These calculated values have been blurred a little, so none is exact.

Using approximate r2SCAN+rVV10 with HSE06 band edges, we find that the valence band offset (bottom layer relative to the top layer) for GaSe on Bi2Te3 (remark: this method failed a lab check: barrier for holes) is 0.9 eV.
The predicted (-1/0) acceptor level above the valence band for Ca_Al-La_Al in sapphire (alumina), using approximate DFT-HSE06, is about 1.2 eV.
The approximate DFT-HSE06 number for the (-1/0) acceptor level above the valence band of Au_Si in diamond cubic silicon (Fd3̄m) is about 0.71 eV.
For Al_Si-Hᵢ in α-quartz silica (remark: Al_Si–H_i(-2) is lower with its parts further apart), the approximate DFT-HSE06 metastable (-2/-1) double acceptor level above the valence band is 6.2 eV.
For N_O-Sr_Zr in baddeleyite (zirconia), the metastable (+1/+2) double donor level below the conduction band at the approximate DFT-HSE06 level of theory is 3.4 eV.
In this work, the E_b(sol–vac) (attraction positive) for Ag-vacancy-assisted migration of Ag-site Ru in fcc silver at the approximate DFT-r2SCAN level is -0.1 eV.
Turning to the β-Ga₁.₅In₀.₅O₃/β-AlGa₀.₅In₀.₅O₃ heterojunction, pseudomorphic on β-In₀.₅Ga₁.₅O₃(010) (remark: this method failed a lab check: barrier for holes), the approximate dielectric-dependent hybrid+SOC valence band offset (first layer relative to the second layer) amounts to about 0.14 eV.
The valence band offset (film relative to the substrate) that approximate r2SCAN+rVV10 with HSE06 band edges assigns to the hexagonal GaN(101̄0)/rhombohedral NaRhO₂(0001) interface is -1.9 eV.
Evaluating the E_seg relative to the bulk for the As dopant occupying Si site 1 in layer 5 of an amorphous Ti₀.₅₀(Si,Ge)0.50 contact to Si₀.₅Ge₀.₅ (2 Ge and 2 Si nearest neighbors, sample 2) with approximate r2SCAN (VASP, relaxed, k points: 4) gives about -0.21 eV.
Note that the approximate DFT-HSE06 migration energy (E_m) for three-dimensional transport for migration of the vanadium interstitial in diamond-cubic germanium (doubly positive, unpaired electrons: 3) is 0.9 eV.
